Machine-learning estimates, not calculations

R-3c AlF₃(0001) covered by P6₃/mmc Tl(0001) / estimated r²SCAN+rVV10 (remark: this method failed a lab check: work of separation) / W_sep: 0.33 J/m2
Pm-3m CoAl(100) covered by P6₂22 NbSi₂(10-10) / estimated r²SCAN+rVV10 / W_sep: 5.51 J/m2